trigonal Pt3C2S8 [P-3m1] / ML-r²SCAN shifted to the HSE06 gap + SOC / limiting efficiency of a 0.5-micrometre-thick solar cell based on the direct absorption spectrum 17 %
cubic Ce3Zr2ScGa7 [Pm-3m] / ML-r2SCAN meta-GGA / DOS(EF) 0.7 per eV per atom
tetragonal Ba2Au4Ga3Sn [P-4m2] / ML-r2SCAN meta-GGA (remark: probably metallic, and in good metals electrons carry most of the heat) / minimum lattice contribution to the thermal conductivity 0.40 W/mK
orthorhombic Nb6Si2SO15 [Pccn] / ML-r²SCAN shifted to the HSE06 gap / static index of refraction (electronic only) 2.5